Estimated by a model fitted to DFT

Task: estimate the ML-r2SCAN+rVV10 result for an orthorhombic Cr3C2(001)/rock-salt LiI(110) stack (remark: this method failed a lab check: work of separation).
Answer: ideal work of separation 0.8 J/m2

Q: What does ML-r2SCAN+rVV10 give for a tetragonal Zr2Si(211)/tetragonal NbPd3(101) stack?
A: The ideal work of separation is 3.9 J/m2.

Task: estimate the ML-r2SCAN+rVV10 result for Fm-3m Au(100) on Pm-3m NdCd(100).
Answer: ideal work of separation 3.2 J/m2

Q: What does ML-r2SCAN+rVV10 give for P-1 HfZrO4(001) [baddeleyite (001)] on R-3m KPrO2(10-14)?
A: The ideal work of separation is 1.4 J/m2.

Q: What does ML-r2SCAN+rVV10 give for P6/mmm VB2(10-11) on R-3m Ti8C5(0001)?
A: The ideal work of separation is 4.7 J/m2.

Task: estimate the ML-r2SCAN+rVV10 result for a hexagonal PtSb(10-10)/triclinic CaGe2O5(100) stack (remark: this method failed a lab check: work of separation).
Answer: ideal work of separation 0.4 J/m2

Q: What does ML-r2SCAN+rVV10 give for a monoclinic NbTe2(10-1)/trigonal CaMg2Sb2(10-11) stack (remark: this method failed a lab check: work of separation)?
A: The ideal work of separation is 0.3 J/m2.

Task: estimate the ML-r2SCAN+rVV10 result for R-3m HgIn(11-20) on F-43m ZrCoBi(100) (remark: this method failed a lab check: work of separation).
Answer: ideal work of separation 1.7 J/m2

Task: estimate the ML-r2SCAN+rVV10 result for a cubic NiMnSb(100)/orthorhombic BaZnF4(010) stack (remark: this method failed a lab check: work of separation).
Answer: ideal work of separation 0.7 J/m2

Task: estimate the ML-r2SCAN+rVV10 result for a TiSi2(010) [Cmcm]/tetragonal Ta5Ge3(110) stack.
Answer: ideal work of separation 4.1 J/m2

Task: estimate the ML-r2SCAN+rVV10 result for a C15 HfMo2(111)/cubic Ge(111) stack (remark: this method failed a lab check: work of separation).
Answer: ideal work of separation 3.3 J/m2

Task: estimate the ML-r2SCAN+rVV10 result for P6/mmm ZrB2(0001) on R-3m Sb(0001).
Answer: ideal work of separation 2 J/m2

Q: What does ML-r2SCAN+rVV10 give for an orthorhombic IrGe(011)/B2 HoMg(100) stack?
A: The ideal work of separation is 3.6 J/m2.

Q: What does ML-r2SCAN+rVV10 give for a L12 CuAu3(100)/wurtzite-stannite Cu2MgSiSe4(010) stack (remark: this method failed a lab check: work of separation)?
A: The ideal work of separation is 1.1 J/m2.

Q: What does ML-r2SCAN+rVV10 give for a cubic Co2MnGa(110)/trigonal MgI2(01-11) stack (remark: this method failed a lab check: work of separation)?
A: The ideal work of separation is 0.7 J/m2.

Q: What does ML-r2SCAN+rVV10 give for a C40 NbGe2(0001)/cubic LaPd3(111) stack?
A: The ideal work of separation is 2.6 J/m2.

Q: What does ML-r2SCAN+rVV10 give for a hexagonal MoSe2(0001)/zinc-blende ZnTe(111)B stack?
A: The ideal work of separation is 0.2 J/m2.

Task: estimate the ML-r2SCAN+rVV10 result for a cubic LaPb3(111)/tetragonal Sn(101) stack.
Answer: ideal work of separation 1.1 J/m2

Task: estimate the ML-r2SCAN+rVV10 result for the interface between Cu(111) and TiSi(110) (remark: this method has passed no lab check, and failed one on pairs that react).
Answer: ideal work of separation 2.7 J/m2

Q: What does ML-r2SCAN+rVV10 give for a monoclinic Ga2O3(100)/pyrite-type RuSe2(100) stack?
A: The ideal work of separation is 0.5 J/m2.

Q: What does ML-r2SCAN+rVV10 give for a hexagonal MgTe(10-10)/orthorhombic GaO2H(100) stack?
A: The ideal work of separation is 0.4 J/m2.

Task: estimate the ML-r2SCAN+rVV10 result for Im-3m Ta(110) on P63/mmc LaSeF(0001) (remark: this method failed a lab check: work of separation).
Answer: ideal work of separation 1.1 J/m2

Task: estimate the ML-r2SCAN+rVV10 result for a cubic Ir3Ge7(100)/tetragonal MgH2(100) stack (remark: this method failed a lab check: work of separation).
Answer: ideal work of separation 1.2 J/m2

Q: What does ML-r2SCAN+rVV10 give for a cubic SiGe(110)/tetragonal ScVO4(101) stack?
A: The ideal work of separation is 0.9 J/m2.